Task: estimate the ML-r2SCAN result for a (311)-oriented cubic K1 Pt1 Tl1 surface (F4̄3m).
Answer: surface energy 0.33 J/m2

Task: estimate the ML-r2SCAN+U result for a neutral O monovacancy (v_O) in triclinic Li4 O10 V5 (P1̄) (under oxygen-rich conditions).
Answer: formation energy 5.29 eV

Task: estimate the ML-r2SCAN result for monoclinic Al6 Ga2 Ni1 Sr1 Zn6 (P2₁).
Answer: shear modulus 45.1 GPa

Q: What does ML-r2SCAN+rVV10 give for a (011)-oriented triclinic As2 Sb4 Te3 surface (P1̄)?
A: The surface energy is 0.31 J/m2.

Q: What does ML-r2SCAN+rVV10 give for a (100)-oriented orthorhombic Cr3 Cu4 Te3 surface (Pna2₁)?
A: The work function is 4.50 eV.

Task: estimate the ML-r2SCAN result for MgBe5P4 (P2/m).
Answer: electronic permittivity by r2SCAN 9.2

Task: estimate the ML-r2SCAN result for orthorhombic Hf1 Li3 (Pnma).
Answer: bulk modulus 25.2 GPa

Task: estimate the ML-r2SCAN result for Sc5O4As2 (P-3m1).
Answer: shear modulus 67 GPa

Task: estimate the ML-r2SCAN+rVV10 result for a (010)-oriented triclinic Al32 Hg7 Ir1 Se24 surface (P1).
Answer: surface energy 0.50 J/m2

Task: estimate the ML-r2SCAN+rVV10 with HSE06 band edges result for RbCl(110) [Fm3̄m] with a BP(110) [F4̄3m] overlayer.
Answer: valence offset (film less substrate) 2.31 eV

Q: What does ML-r2SCAN+rVV10 give for amorphous Sr34Co29P20Zr17 oxide (remark: a learned potential made the glass)?
A: The formation energy is -2.94 eV/atom.

Task: estimate the ML-r2SCAN result for orthorhombic B8 Be3 N6 O6 (Pmm2) (temperature: 300).
Answer: mean lattice thermal conductivity with one isotope of each element at 300 K by the Boltzmann equation in r2SCAN 57 W/(m K)

Q: What does ML-r2SCAN+rVV10 give for monoclinic Be1 Br4 F4 Rb2 Tc1 (C2/m)?
A: The hole mass is 5.8 m_e.

Q: What does ML-r2SCAN with HSE06 band edges give for Mg on Ge's site in Ge3PtO8 (P2) (remark: further charges may be stable)?
A: The transition level above valence band (+1/0) is 0.33 eV.

Task: estimate the ML-r2SCAN+rVV10 result for orthorhombic Rb1 Sn3 Te4 (Cmmm).
Answer: formation energy -0.44 eV/atom

Task: estimate the ML-HSE06 result for rhombohedral Al2 La2 O7 Sr1 (R32).
Answer: electronic permittivity 3.49

Task: estimate the ML model of the study of adsorption in HSE06 (starting from r2SCAN+rVV10's structures) result for a (011)-oriented orthorhombic Mg8 Ni1 Sn2 surface (Immm).
Answer: adsorption energy of O by HSE06 -1.60 eV

Task: estimate the ML-r2SCAN result for the Al impurity in Ir at T = 800 K.
Answer: free energy of segregation to grain boundaries -0.22 eV

Task: estimate the ML-r2SCAN+U result for monoclinic C5 Li9 Ni1 O20 Ti5 (Pc).
Answer: formation energy -2.31 eV/atom

Task: estimate the ML-r2SCAN+U result for a (112̄0)-oriented rhombohedral Ac2 Al1 Fe1 O6 surface (R3̄) (from the bulk band edges).
Answer: ionization potential 6.25 eV

Task: estimate the ML-r2SCAN+rVV10 result for trigonal Ga1 In1 Li2 Se4 (P321).
Answer: hole mass 1.13 m_e

Q: What does ML-r2SCAN+rVV10 give for a (001)-oriented monoclinic Ba2 Cs2 In1 Sc3 Se9 surface (C2)?
A: The surface energy is 0.39 J/m2.

Q: What does ML-r2SCAN+rVV10 with HSE06 band edges give for Se vacancy in Cs2Ba2USe6 (C2/m) (remark: further charges may be stable)?
A: The transition level above valence band (0/-1) is 1.87 eV.

Task: estimate the ML-HSE06 result for monoclinic Ba5 In2 Sn5 (C2/m).
Answer: estimated band gap 0.00 eV

Task: estimate the ML-r2SCAN+rVV10 result for triclinic C1 Cs3 K1 P3 S12 Ta4 (P1̄).
Answer: estimated band gap 1.15 eV

Q: What does ML-r2SCAN give for crystalline HfNbC₂ deposited on a-ZrO₂, interfacial oxygen 2 nm⁻² (remark: a learned potential made the glass)?
A: The unrelaxed work of separation is 4.02 J/m².

Q: What does ML-r2SCAN, quasi-harmonic to first order give for trigonal C1 Ge4 O2 Sb3 Y4 (P3m1)?
A: The mean linear thermal expansion at 300 K by r2SCAN is 10.4 10⁻⁶/K.

Task: estimate the ML-BEEF-vdW, on RPBE's structures result for the (110) surface of In2SiS (I-42d).
Answer: adsorption energy of H by BEEF-vdW 0.02 eV

Task: estimate the ML-r2SCAN+U result for CoAu2F8 (P21/c) (remark: without LO-TO splitting).
Answer: highest zone-center phonon 634 cm-1

Q: What does ML-r2SCAN+rVV10 give for tetragonal Cs1 Na2 P8 Ta1 (I4/mmm)?
A: The electron effective mass is 1.35 m_e.

Q: What does ML-r2SCAN give for amorphous Zr₄₈B₅₂ (at.%) (remark: a learned potential made the glass)?
A: The formation energy is -0.43 eV/atom.

Q: What does ML-r2SCAN give for a dilute Ag dopant in cubic manganese (I4̄3m)?
A: The heat of solution from its element is 0.33 eV.